Properties predicted by machine learning for known or invented materials (not calculations).

crystal  space group  system  functional  remark  result
triclinic C<sub>20</sub>H<sub>24</sub>N<sub>2</sub>O<sub>10</sub>  P-1  -  ML-hybrid DFT (HSE06)  -  predicted bandgap energy 3.62 eV
MnH₂NAsO₆  C2/m  neutral V_N center, at the N-rich extreme  ML-r2SCAN+U  -  ΔE<sub>f</sub> 2.04 eV
tetragonal CS<sub>2</sub>  I-42d  -  ML-DFT (r2SCAN)  without LO-TO splitting  highest phonon wavenumber at q = 0 (without LO–TO splitting) 837 cm-1
rhombohedral Mn<sub>3</sub>Au<sub>6</sub>As<sub>4</sub>S<sub>12</sub>  R3  arsenic vacancy, growth conditions giving the lowest defect formation energy  ML-r2SCAN with HSE06 band edges  further charges may be stable  midgap formation energy 1.25 eV
Cs2KNbO8  I-42m  -  ML-DFT (r2SCAN)  without LO-TO splitting  highest phonon wavenumber at q = 0 (without LO–TO splitting) 949 cm-1
Co (100) [Fm-3m]/RbLaO<sub>2</sub> (0001) [R-3m]  -  -  ML-r2SCAN+rVV10  this method failed a lab check  work of separation 0.37 J m⁻²
interface of In<sub>0.6875</sub>Al<sub>0.0625</sub>Ga<sub>0.25</sub>As with GaAs<sub>0.875</sub>Sb<sub>0.125</sub>, pseudomorphic on In<sub>0.232</sub>Ga<sub>0.768</sub>As(001)  -  -  ML-HSE06 + spin-orbit coupling  this method failed a lab check  conduction band discontinuity ΔE<sub>c</sub> (positive if higher in GaAs<sub>0.875</sub>Sb<sub>0.125</sub>) 0.32 eV
BaMg<sub>2</sub>As<sub>2</sub> (0001) [P-3m1]/GaSe (0001) [P6<sub>3</sub>/mmc]  -  -  ML-r2SCAN+rVV10  this method failed a lab check  work of separation 0.32 J m⁻²